Output of a DFT surrogate for known or invented materials (not calculations).

Calculations on O vacancy in K5BiMo4O16 (C2/c) with ML-r²SCAN with HSE06 band edges (remark: further charges may be stable) yield a transition level ε(+1/0) measured from the VBM of 3.68 eV. With ML-DD-RSH-CAM, we obtain for substitutional F on the O site in PtMgSr₃O₆ (R3̄c, No. 167) (remark: further charges may be stable) a transition level ε(+1/0) measured from the VBM of 3.10 eV. Calculations on an O vacancy defect in Mg₂Se₃O₈ (P1̄, No. 2) with ML-hybrid DFT (HSE06) (remark: further charges may be stable) yield a transition level ε(+1/0) measured from the VBM of 2.08 eV. Calculations on a Se vacancy defect in CuIn₄YCa₂Se₁₀ (I4/mmm, No. 139) with ML-DD-RSH-CAM (remark: further charges may be stable) yield a transition level ε(+1/0) measured from the VBM of 1.28 eV. With ML-hybrid DFT (HSE06), we obtain for substitutional I on the O site in CuCd₂O₃ (Imm2, No. 44) (remark: further charges may be stable) a transition level ε(+1/0) measured from the VBM of 1.16 eV. Calculations on a Fr interstitial in ScRbFr₂F₆ (Fm3̄m, No. 225) with ML-DD-RSH-CAM (remark: further charges may be stable) yield a transition level ε(+1/0) measured from the VBM of 8.97 eV. Calculations on N on O's site in BaTi2O5 (Pnma) with ML-r²SCAN with HSE06 band edges (remark: further charges may be stable) yield a transition level ε(+1/0) measured from the VBM of 1.55 eV. With ML-hybrid DFT (HSE06), we obtain for a Si vacancy defect in Mo₂Si₂As₃P (C2, No. 5) (remark: further charges may be stable) a transition level ε(+1/0) measured from the VBM of 0.32 eV.